| Formula | Symmetry | Theory | ΔE<sub>f</sub> [eV per atom] |
|---|---|---|---|
| Zr4IrPt | P4/mcc | ML-r2SCAN | -0.77 |
| MgAu7 | Pmmm | ML-r2SCAN | -0.19 |
| K<sub>5</sub>Li<sub>12</sub>Zr<sub>4</sub>AlO<sub>18</sub> | #146 | ML-r2SCAN | -2.56 |
| V<sub>6</sub>Fe<sub>5</sub>Ti | #71 | ML-r2SCAN | -0.07 |
| YbPuSiI<sub>2</sub>Br | #1 | ML-r2SCAN+U+rVV10 | -1.33 |
| AgCoAuS3 | C2/m | ML-r2SCAN+rVV10 | -0.19 |
| Cs3CoSn4 | Pmmn | ML-r2SCAN | -0.21 |
| GdGaCr<sub>2</sub>O<sub>6</sub> | #146 | ML-r2SCAN+U | -2.68 |
| V<sub>5</sub>Ru<sub>6</sub>Zn | #71 | ML-r2SCAN | -0.32 |
| Ba<sub>2</sub>RuZnN | #123 | ML-r2SCAN+rVV10 | -0.37 |
| CsAg2Te2 | P-1 | ML-r2SCAN | -0.51 |
| Ca<sub>3</sub>Sc<sub>2</sub>O<sub>3</sub>N<sub>2</sub> | #160 | ML-HSE06+D3 | -2.64 |